About these data: all values are estimated by a machine-learned model of the named method and are neither calculated nor measured. Some random noise has been added.

Modelling the nickel monoaluminide (110)/Si-terminated 312 MAX-type titanium silicon carbide (0001) junction incorporating 1.0e15 atoms/cm² of carbon (remark: not checked against measurements) with ML-predicted DFT (r2SCAN), one finds that the relaxed film-substrate work of separation is 1.19 J m⁻².
For an interface holding an amount of silicon equivalent to 1.14 ML between tin(100) and MnP-type platinum silicide (111) (remark: not checked against measurements), the relaxed adhesion energy (work per area to split the interface, minimized over which surface keeps the impurity) expected from ML-predicted DFT (r2SCAN) is about 0.8 J m⁻².
Using ML-predicted r²SCAN+rVV10, we find that the work of separation for the tungsten(110)/rhombohedral perovskite-type lanthanum aluminate (11-20) stack with boron impurities at 9.9e14 cm⁻² between the layers (remark: this method failed a lab check: a work of adhesion's change between two substrates) is 2.15 J m⁻².
For the tin(100)/scheelite-type hafnium germanate (001) interface after the addition of 1.2e15 atoms/cm² of boron (remark: this method failed a lab check: a work of adhesion's change between two substrates), the impurity-modified work of separation at the ML-predicted r²SCAN+rVV10 level of theory is 0.3 J m⁻².
In ML-predicted r²SCAN+rVV10, the work of separation after relaxation associated with an overlayer of lithium(110) on N-terminated ε-Fe2N-type ditantalum nitride (-12-11) with a sheet density of 7.8e14 oxygen atoms per cm² at the buried interface (remark: this method has passed no lab check, and failed one on pairs that react) is 2.24 J m⁻².
Checked the ML-predicted DFT (r2SCAN) relaxed adhesion energy (work per area to split the interface, minimized over which surface keeps the impurity) for an overlayer of palladium(001) on wolframite-type indium tantalate (-111) with magnesium at a dose of 8.4e14 cm^-2 at the buried interface (remark: not checked against measurements) and got 1.8 J m⁻².
Modelling the interface between platinum(001) and monoclinic tungsten trioxide-type tungsten trioxide (010) containing 1.3e15 atoms/cm² of zirconium (remark: this method failed a lab check: a work of adhesion's change between two substrates) with ML-predicted r²SCAN+rVV10, one finds that the interfacial work of separation (both surfaces relaxed, impurity retained by the one that binds it more strongly) is 3.5 J m⁻².
At the ML-predicted r²SCAN+rVV10 level, the interfacial work of separation for antimony(0001) deposited over boron at an areal density of 5.2 nm^-2 on Re-terminated rhenium diboride-type rhenium diboride (0001) (remark: this method has passed no lab check, and failed one on pairs that react) is 1.81 J m⁻².
This section concerns the interface between tin(100) and zirconia(210) (polar orthorhombic hafnia type) containing nitrogen at 1/3 monolayer coverage (remark: this method failed a lab check: a work of adhesion's change between two substrates), whose relaxed separation energy per unit area in ML-predicted r²SCAN+rVV10 is 1.19 J m⁻².
The ML-predicted r²SCAN+rVV10 data give the relaxed separation work for an interface holding 0.13 ML of manganese between ruthenium(0001) and Sr-terminated orthorhombic perovskite-type strontium stannate (010) (remark: this method failed a lab check: a work of adhesion's change between two substrates) as 1.90 J m⁻².
For a system consisting of an overlayer of nickel monoaluminide (110) on α-MoB-type tungsten monoboride (110) with 0.61 ML of fluorine at the buried interface (remark: this method has passed no lab check, and failed one on pairs that react), the ML-predicted r²SCAN+rVV10 separation energy per unit area (after relaxation, impurity kept on the side that minimizes the energy) is about 0.85 J m⁻².
The ML-predicted r²SCAN+rVV10 prediction for the relaxed separation energy per unit area of the gold(001)/MnP-type iridium monosilicide (011) interface with 7.7e14 atoms/cm² of titanium (remark: this method has passed no lab check, and failed one on pairs that react) is 4.04 J m⁻².
The ML-predicted r²SCAN+rVV10 relaxed adhesion energy (work per area to split the interface, minimized over which surface keeps the impurity) for the niobium(110)/Ta-terminated CuAl2-type ditantalum boride (001) stack with 12.0 atoms/nm² of aluminum between the layers (remark: this method has passed no lab check, and failed one on pairs that react) is 4.0 J m⁻².
